SrBi3 [P63/mmc], (10-10) surface by ML-r²SCAN => E_surf 0.31 J/m²